Machine-learning estimates, not calculations

Crystal & Method & Remark & Work of separation W$_{sep}$ [J m-2] \\
\hline
TaSi$_{2}$(10$\bar{1}$0) [P6$_{4}$22] on top of Nb(100) [Im$\bar{3}$m] & estimated r2SCAN+rVV10 & - & 4.77 \\
ThP(100) [Fm$\bar{3}$m] on top of TmAu(100) [Pm$\bar{3}$m] & estimated r2SCAN+rVV10 & - & 2.02 \\
Bi$_{2}$In$_{4}$S$_{9}$(001) [P2$_{1}$/m] on top of SrCN$_{2}$(01$\bar{1}$2) [R$\bar{3}$m] & estimated r2SCAN+rVV10 & - & 0.82 \\
P-42m AgIn5Se8(001) on Fm-3m MgO(100) & estimated r2SCAN+rVV10 & - & 0.48 \\
MgF$_{2}$(110) [P4$_{2}$/mnm] on top of AgAlSe$_{2}$(110) [I$\bar{4}$2d] & estimated r2SCAN+rVV10 & - & 0.37 \\
Zr$_{2}$Si(101) [I4/mcm] on top of BeF$_{2}$(10$\bar{1}$0) [P3$_{1}$21] & estimated r2SCAN+rVV10 & this method failed a lab check: work of separation & 0.89 \\
Al(111) on SiO2(110) (rutile structure) & estimated r2SCAN+rVV10 & this method failed a lab check: a work of adhesion's change between two substrates & 0.82 \\
P4132 Ta3Al2C(110) on Cmcm NiB(110) & estimated r2SCAN+rVV10 & - & 4.69 \\
La$_{2}$GeI$_{2}$(0001) [R$\bar{3}$m] on top of AlAs(111)A [F$\bar{4}$3m] & estimated r2SCAN+rVV10 & - & 0.23 \\
NbB$_{2}$(10$\bar{1}$1) [P6/mmm] on top of ScSb(100) [Fm$\bar{3}$m] & estimated r2SCAN+rVV10 & - & 1.85 \\
CuInSe$_{2}$(110) [I$\bar{4}$2d] on top of Ba$_{2}$BiSbO$_{6}$(11$\bar{2}$0) [R$\bar{3}$] & estimated r2SCAN+rVV10 & - & 0.64 \\
TiSi$_{2}$(111) [Fddd] on top of V$_{3}$Si(110) [Pm$\bar{3}$n] & estimated r2SCAN+rVV10 & - & 5.11 \\